Estimated by a model fitted to DFT

Q: What does ML-r2SCAN+rVV10 give for Pm-3m TmMg(100) deposited on Fm-3m RbF(100) (remark: this method failed a lab check: work of separation)?
A: The work of separation is 0.55 J/m².